ML-r²SCAN predicts that crystalline Ta3La on amorphous HfSiO4 with 7 O/nm² between them (remark: a learned potential made the glass; this method failed a lab check) has an effective work function of 3.66 eV. ML-r²SCAN gives amorphous Al2O3 with a TiOs overlayer (remark: a learned potential made the glass; this method failed a lab check) an effective work function of 3.90 eV. ML-r²SCAN gives amorphous HfO2 with a Ga3Os overlayer (remark: a learned potential made the glass; this method failed a lab check) an effective work function of 3.79 eV. ML-r²SCAN gives amorphous ZrO2 with a crystalline Ti3Ta overlayer (remark: a learned potential made the glass; this method failed a lab check) an effective work function of 3.61 eV. ML-r²SCAN gives amorphous ZrO2 with a crystalline NiC overlayer (remark: a learned potential made the glass; this method failed a lab check) an effective work function of 4.27 eV. ML-r²SCAN gives amorphous ZrO2 with a Ru3Ni overlayer (remark: a learned potential made the glass; this method failed a lab check) an effective work function of 4.47 eV. ML-r²SCAN gives amorphous HfO2 with a crystalline AuMo overlayer, with 2 interfacial O atoms per nm² (remark: a learned potential made the glass; this method failed a lab check) an effective work function of 4.73 eV. ML-r²SCAN predicts that SnHf on amorphous SiO2 (remark: a learned potential made the glass; this method failed a lab check) has an effective work function of 4.25 eV. ML-r²SCAN predicts that amorphous ZrO2 with a Rh overlayer, with 4.5 interfacial O atoms per nm² (remark: a learned potential made the glass; this method failed a lab check) has an effective work function of 5.40 eV. ML-r²SCAN predicts that La on amorphous SiO2 (remark: a learned potential made the glass; this method failed a lab check) has an effective work function of 3.18 eV. ML-r²SCAN gives amorphous Al2O3 with a MoAl overlayer (remark: a learned potential made the glass; this method failed a lab check) an effective work function of 3.80 eV. ML-r²SCAN gives amorphous SiO2 with a Ru3Ta overlayer (remark: a learned potential made the glass; this method failed a lab check) an effective work function of 4.23 eV. ML-r²SCAN gives amorphous Al2O3 with a CdGa overlayer, with 7 interfacial O atoms per nm² (remark: a learned potential made the glass; this method failed a lab check) an effective work function of 4.95 eV. ML-r²SCAN gives amorphous Al2O3 with a crystalline Ni3Tc overlayer, with 7 interfacial O atoms per nm² (remark: a learned potential made the glass; this method failed a lab check) an effective work function of 5.98 eV. ML-r²SCAN gives amorphous ZrO2 with a Ti3Zr overlayer, with 4.5 interfacial O atoms per nm² (remark: a learned potential made the glass; this method failed a lab check) an effective work function of 3.60 eV. ML-r²SCAN gives Ru3Ca on amorphous Al2O3 (remark: a learned potential made the glass; this method failed a lab check) an effective work function of 3.36 eV. ML-r²SCAN predicts that largely disordered RuZr on amorphous Al2O3 with 7 O/nm² between them (remark: a learned potential made the glass; this method failed a lab check) has an effective work function of 3.96 eV. ML-r²SCAN predicts that amorphous Al2O3 with a largely disordered SiHf overlayer, with 2 interfacial O atoms per nm² (remark: a learned potential made the glass; this method failed a lab check) has an effective work function of 3.87 eV. ML-r²SCAN gives SbTa on amorphous SiO2 (remark: a learned potential made the glass; this method failed a lab check) an effective work function of 4.55 eV. ML-r²SCAN predicts that amorphous Al2O3 with a crystalline AlIr overlayer (remark: a learned potential made the glass; this method failed a lab check) has an effective work function of 4.44 eV. ML-r²SCAN predicts that crystalline Al3Ti on amorphous Al2O3 (remark: a learned potential made the glass; this method failed a lab check) has an effective work function of 3.64 eV. ML-r²SCAN predicts that amorphous SiO2 with a crystalline IrNb overlayer (remark: a learned potential made the glass; this method failed a lab check) has an effective work function of 4.25 eV. ML-r²SCAN predicts that amorphous Al2O3 with a Co3Ir overlayer, with 4.5 interfacial O atoms per nm² (remark: a learned potential made the glass; this method failed a lab check) has an effective work function of 5.44 eV. ML-r²SCAN predicts that amorphous ZrO2 with a crystalline HfNb overlayer, with 2 interfacial O atoms per nm² (remark: a learned potential made the glass; this method failed a lab check) has an effective work function of 3.58 eV. ML-r²SCAN gives SrIn on amorphous Al2O3 (remark: a learned potential made the glass; this method failed a lab check) an effective work function of 3.29 eV. ML-r²SCAN gives amorphous ZrO2 with a BeNb overlayer (remark: a learned potential made the glass; this method failed a lab check) an effective work function of 3.85 eV. ML-r²SCAN gives largely disordered Ta3Ni on amorphous Al2O3 (remark: a learned potential made the glass; this method failed a lab check) an effective work function of 3.94 eV. ML-r²SCAN predicts that MnTa on amorphous HfO2 (remark: a learned potential made the glass; this method failed a lab check) has an effective work function of 3.82 eV. ML-r²SCAN predicts that amorphous HfSiO4 with a largely disordered Zr3Al overlayer, with 7 interfacial O atoms per nm² (remark: a learned potential made the glass; this method failed a lab check) has an effective work function of 3.84 eV. ML-r²SCAN gives largely disordered LuZr on amorphous HfO2 (remark: a learned potential made the glass; this method failed a lab check) an effective work function of 3.41 eV. ML-r²SCAN gives amorphous ZrO2 with a crystalline IrZn overlayer (remark: a learned potential made the glass; this method failed a lab check) an effective work function of 4.48 eV. ML-r²SCAN predicts that amorphous ZrO2 with an Os3Lu overlayer (remark: a learned potential made the glass; this method failed a lab check) has an effective work function of 3.85 eV.